Ga0.5In0.5P/In0.0625Al0.875Ga0.0625As interface, strained to GaAs (001); ML-HSE06 + SOC (remark: this method failed a lab check); band offset VBM(In0.5Ga0.5P) − VBM(In0.0625Al0.875Ga0.0625As) -0.03 eV
glassy As26Ge27Se9Te38; ML-r2SCAN+D3 (remark: a learned potential made the glass); formation energy E_f 0.06 eV per atom
LiPd(10-10) [P-6m2] deposited on Pd4S(100) [P-421c]; ML-r2SCAN+rVV10 (remark: this method failed a lab check); ideal work of separation 3.40 J m⁻²
Rb2Li2HfSe4 (C222); ML-r2SCAN+rVV10; m_e* 0.95 m₀
ThIr5(10-10) [P6/mmm] on ZnF2(100) [P42/mnm]; ML-r2SCAN+rVV10 with HSE06 band edges (remark: this method failed a lab check); electron Schottky barrier 1.04 eV
KCuP2Se5 (P21/c); ML-r2SCAN+rVV10; bulk modulus B 19.9 GPa
La2ZnSnO6 (R-3); ML-r2SCANh; static relative permittivity 28.4
Ge4CuS2 (Cmcm), neutral vacant Cu site (Va_Cu), Cu-rich limit; ML-r2SCAN; defect formation energy 0.77 eV
Pm-3m HoTl(100) on P-6m2 WC(10-10); ML-r2SCAN+rVV10 (remark: this method failed a lab check); ideal work of separation 4.30 J m⁻²
Al4Fe3Ga (P4/mmm); ML-r2SCAN; ω_p 3.00 eV
Cu2ZnGeTe4(001) [I-4]/SrCO3(110) [Pm-3m] interface; ML-r2SCAN+rVV10 with HSE06 band edges; band offset VBM(Cu2ZnGeTe4) − VBM(SrCO3) 2.99 eV
AlCo(110) (Pm-3m); ML-r2SCAN; r²SCAN adsorption energy of O -0.86 eV
Lu/6H-SiC(0001); ML-r2SCAN; interfacial energy 0.44 J m⁻²
Si0.875Sn0.125/Si0.9375Ge0.0625 on Si(001); ML-HSE06 + SOC (remark: this method failed a lab check); band offset CBM(Si0.9375Ge0.0625) − CBM(Si0.875Sn0.125) 0.05 eV
FeSi4Ru5(100) (P21/m); ML-r2SCAN; WF 4.62 eV
RbBaSr6Bi3As2 (P212121); ML-HSE06; predicted E_g 1.45 eV
Zn2Pd3 (C2/c); ML-r2SCAN; ω_p 5.36 eV
AgHg2AlTe4 (Pmn21); ML-r2SCAN+rVV10; heat of formation -0.27 eV per atom
BaCeP2(100) (I41cd); ML-r2SCAN; VBM depth below vacuum 3.61 eV
Ce3Pd4Te4(001) (P4/n); ML-r2SCAN; r²SCAN adsorption energy of S -1.62 eV
glassy Ag43Ge27I30; ML-r2SCAN+rVV10 (remark: a learned potential made the glass); mass density 6.94 g/cc
Ac3Mg3ReTc2O18 (P321); ML-r2SCAN; α_V/3 at 300 K 8.5 ×10⁻⁶ K⁻¹
Tb/AlN(000-1); ML-r2SCAN with HSE06 band edges (remark: this method failed a lab check; 4f levels left out); electron Schottky barrier 2.08 eV
TiIr2O6(20-1) (C2/m); ML-RPBE; H adsorption energy (RPBE) -0.81 eV